Estimates for ideal, clean interfaces

bismuth ruthenate (111)/LuIr2(100) junction
functional: surrogate r²SCAN+rVV10
work of separation (WoS): 3.11 J m-2

calcium(100)/potassium iodide (100) junction
functional: surrogate r²SCAN+rVV10
remark: this method failed a lab check: work of separation
work of separation (WoS): 0.21 J m-2